# Estimates from a network trained on simulations for materials that may not exist

When AlN (10-10) contacted by TiB is calculated with ML-r2SCAN with HSE06 band edges (remark: this method failed a lab check), the electron barrier is 2.45 eV.
When Fm-3m LaSb(100) on R-3m AgScO2(01-12) is calculated with ML-r2SCAN+rVV10 (remark: this method failed a lab check), the work of separation is 0.92 J/m².
We ran ML-r2SCAN+U on rhombohedral Ni4AlGa3O10 [R-3] and found that its hole mass is 5.0 m_e.
When 1L-MoSSe (S side down) on a Cd (0001) electrode is calculated with ML-r2SCAN+rVV10 with HSE06 band edges (remark: this method failed a lab check), the electron barrier is 0.17 eV.
We ran ML-HSE06 + spin-orbit coupling on the InxAl1−xAs (x = 0.9375)–GaSb heterointerface on GaSb(110) (remark: this method failed a lab check) and found that its hole barrier from the first layer into the second is -0.62 eV.
We ran ML-r2SCAN on BaIr2Zn3 [P6/mmm] and found that its shear modulus is 38.1 GPa.
We ran ML-r2SCAN on NaGe3TaO9 [P-6c2] (at 300 K) and found that its isotopically pure lattice thermal conductivity is 1.67 W/(m K).
When Hg-doped Ta at 700 K is calculated with ML-r2SCAN, the free energy of segregation to grain boundaries is -0.49 eV.
We ran ML-r2SCAN on a dilute Ru impurity in Ag and found that its heat of solution from its element is 2.03 eV.
When trigonal ordered Cs0.5Na1.5S [P-3m1] is calculated with ML-r2SCAN, the bulk modulus is 24.2 GPa.
When rhombohedral Na6Ba2SrTe6 [R-3] is calculated with ML-HSE06, the predicted band gap is 3.08 eV.
When tetragonal Ta6Ti3Fe2Mo12Rh6W6 [P4/nmm] is calculated with ML-r2SCAN, the predicted band gap is 0.00 eV.
When orthorhombic RbYCdS3 [Cmcm] is calculated with ML-r2SCAN+rVV10, the predicted band gap is 3.09 eV.
We ran ML-r2SCAN on cubic La3Mn4Si4 [I-43m] and found that its phonon-limited resistivity at 300 K is 194 μΩ cm.
When the InAs1−xSbx (x = 0.125)–CdSe heterointerface on InAs(110) is calculated with ML-HSE06 + spin-orbit coupling (remark: this method failed a lab check), the hole barrier from the first layer into the second is 0.99 eV.
We ran ML-r2SCAN on triclinic NaLaBeCrN4 [P1] and found that its shear modulus is 47.7 GPa.